In place of calculations or measurements, all entries below give a machine-learned model's estimate of what the named method would yield. Some random noise has been added.

Surrogate r2SCAN | the Ga-on-Si substitution at the amorphous Al0.7Ca0.3O1.35/SiGe3(001) interface (remark: an idealized interface; a learned potential made the glass) | best-site segregation energy (interface minus semiconductor interior) | 0.1 eV
Surrogate r2SCAN predicts the interface segregation energy for a single Nb interstitial at the buried interface of La-covered Ge(001) (remark: an idealized interface) to be about -2.25 eV.
Estimated relaxed adhesion energy (work per area to split the interface, minimized over which surface keeps the impurity) for Be(0001) on MoB2(10-14) (rhombohedral MoB2 structure) with a sheet density of 1.0e15 Mn atoms per cm² between them (remark: this method has passed no lab check, and failed one on pairs that react) (surrogate r2SCAN+rVV10): about 4.87 J/m2.
For the Ti_i defect directly beside F at a site normally held by Ge in Ge, we find the surrogate HSE06 defect binding energy (pair and separate parts all uncharged, positive means bound) to be 2.35 eV.
For rock-salt MgO with Al at an interstitial site sitting right next to an interstitial Au atom, the surrogate HSE06 defect-pair binding energy (all species neutral, positive for attraction) is 5.96 eV.
Surrogate HSE06 | F at a site normally held by O and an extra B atom between lattice sites on neighbouring sites in litharge-type SnO | pair dissociation energy (energy needed to split the neutral pair into isolated neutral defects) | -0.3 eV
This section concerns Te substituting for Si at the interface of SrSi (relaxed from COD 1538529) on Si(110) (remark: an idealized interface), whose interface segregation energy in surrogate r2SCAN is -2.3 eV.
As for a single Pt interstitial at the junction of YGa2 and Si(111) (remark: an idealized interface), the segregation energy per atom (most stable interface position minus a position inside the semiconductor) with surrogate r2SCAN comes out at about -1.99 eV.
If you need the neutral-pair binding energy for C substituting for Mo directly beside O on the Se sublattice in monolayer MoSe2, surrogate HSE06 gives 0.6 eV.
